| formula | symmetry | functional | shear modulus G [GPa] |
|---|---|---|---|
| Sr3CuAu | C2/m, #12 | ML-r²SCAN+D4 | 10.8 |
| Cs3BAs2 | C2/c, #15 | ML-r²SCAN+rVV10 | 6.8 |